Estimates, from a fitted model

For each compound: ML-estimated dielectric constant; ML-estimated bulk modulus B [GPa]; ML-estimated bandgap [eV]; ML-estimated Debye temperature [K]; ML-estimated thermal conductivity λ [W/(m K)]
ZnHf0.998Cr0.002O3 = 21 186 4.93 448 4.98
Na2Sr3S4 = 10 42.3 3.80 302 2.20
Na2LaBiO4 = 26 63 2.82 319 1.39
CoSe3W [No. 62] = 15 47.6 0.65 213 3.42
InBi0.01Sb0.99 = 17 47.1 0.17 205 9.6
BaTeP2PbO10 = 15 62 3.71 334 1.71
BeAs2 [I4122] = 12 71 1.20 410 20.5
SrAs2 = 18 41.6 0.90 243 1.23
Na2Mg(SeS4)2·2H2O = 7.1 17.3 2.69 244 0.95
Tb5O6 = 18 124 1.14 363 8.7
AgSbMgO4 = 10 123 2.71 396 3.43
TmScO3 = 23 176 5.89 511 2.92
BaLa2MnO6 = 25 116 1.96 345 1.76
CaGeSO6 = 9 102 6.10 545 5.5
Cd5S0.92Te0.08Se4 [No. 156] = 10 54 1.75 186 3.23
CaZrSb2O8 = 16 136 3.98 477 4.21